Formula	Symmetry	Case	Method	Remark	Result
glassy aluminum zirconium silicon oxynitride (Zr/(Al+Zr+Si) = 0.33, Si/(Al+Zr+Si) = 0.1, N/(N+O) = 0.4)	-	-	ML-r2SCAN with HSE06's shift	a learned potential made the glass; this method failed a lab check	estimated Tauc gap 3.8 eV
LiSiO3	Pnma	migration of the Li vacancy, ion charge: 3, path: the easiest	ML-r2SCAN+U on a learned potential's paths	-	migration energy barrier 0.9 eV
glassy Se0.67Ge0.24Sb0.09	-	-	ML-r2SCAN+D3	a learned potential made the glass	estimated E_gap (excl. tail states) 1.7 eV
LiAgSc2O4	P-3m1	(0001) surface	ML-r²SCAN	-	VBM depth below vacuum 4.0 eV